Q: What does ML-HSE give for ZnTl₂Cl₈ (C2/m, No. 12)?
A: The estimated band gap is 2.7 eV.

Task: estimate the ML-HSE result for Ga₄Al₂O₉ (C2/c, No. 15).
Answer: estimated band gap 4.9 eV

Task: estimate the ML-HSE result for CoCrTi₂As₂O₁₀ (R-3m, No. 166).
Answer: estimated band gap 3.0 eV

Task: estimate the ML-HSE result for GaAgSeS (Cc, No. 9).
Answer: estimated band gap 1.8 eV

Q: What does ML-HSE give for SnGa₂Te₄ (I-4, No. 82)?
A: The estimated band gap is 0.7 eV.

Q: What does ML-HSE give for TaPaO₄F₂ (I4/mmm, No. 139)?
A: The estimated band gap is 4.8 eV.

Task: estimate the ML-DD-r2SCANH with spin-orbit coupling result for CuLiCsP (Pmn2₁, No. 31).
Answer: estimated band gap 1.5 eV

Q: What does ML-DD-r2SCANH give for PrAlB₂O₆ (R-3, No. 148) (remark: 4f levels left out)?
A: The estimated band gap is 8.7 eV.

Task: estimate the ML-HSE result for Mg₂Sr₂As₂Se (R-3m, No. 166).
Answer: estimated band gap 2.1 eV

Task: estimate the ML-HSE result for MnCaGeO₄ (C222₁, No. 20).
Answer: estimated band gap 3.4 eV

Task: estimate the ML-HSE result for GaIn₂RuBa (P-3m1, No. 164).
Answer: estimated band gap 0.0 eV

Q: What does ML-HSE give for Ir₂Ba₂Cl₇F₁₁ (P-62m, No. 189)?
A: The estimated band gap is 0.6 eV.

Task: estimate the ML-HSE result for GaZn₂LiSe₄ (I-42m, No. 121).
Answer: estimated band gap 2.7 eV

Task: estimate the ML-PBE0 result for RaGeF₆ (R-3m, No. 166).
Answer: estimated band gap 9.3 eV

Q: What does ML-HSE give for C₆H₁₂N₂O₂S (P-1, No. 2)?
A: The estimated band gap is 4.8 eV.

Q: What does ML-HSE give for Ag6FCl5 (P3m1)?
A: The estimated band gap is 2.0 eV.